Surrogate-model predictions

cubic BN (110) with a cubic Mg₃P₂ (110) overlayer / ML-estimated r²SCAN+rVV10 / W_sep 0.93 J/m2